formula	symmetry	system	functional	remark	result
Zn0.4375Cd0.5625S/Al0.75Ga0.25As0.75P0.25 on Zn0.3125Mg0.6875S(001)	-	-	ML-HSE06+SOC	this method failed a lab check	valence band offset (Zn0.4375Cd0.5625S relative to Al0.75Ga0.25As0.75P0.25) -1.13 eV
Ag2P2O7(11-1) slab	C2/m, no. 12	from the bulk band edges	ML-r²SCAN	-	ionisation energy 7.56 eV
CeTeS	C2/m, no. 12	-	ML-r²SCAN	-	estimated band gap Eg 0.05 eV
HfAuIn	F-43m	-	ML-r²SCAN	-	ε_inf 19.6